Estimated by a model fitted to DFT

ML-estimated HSE06 predicts that a substitutional vanadium dopant next to a substitutional As dopant in elemental silicon (Si) has an E$_b$ (energy cost of separating the pair) for neutral defects of 1.06 eV. ML-estimated HSE06 predicts that substitutional P on the Hf site with an interstitial C atom as its nearest neighbour in o-HfO2 (Pca21) (remark: shallow levels aren't counted) has a +3/+1 level relative to the VBM of 3.14 eV. estimated HSE06 gives Ga substituting for Ti with Ag substituting for Ti as its nearest neighbour in anatase TiO2 a reaction energy gain for Ag_Ti(+1) + Ga_Ti(0) → Ag_Ti–Ga_Ti(+1) of 0.59 eV. ML-predicted HSE06 gives a complex of Mg occupying one Al site and In at a site normally held by Al at nearest-neighbour separation in wurtzite AlN a binding energy in the neutral charge state of 0 eV.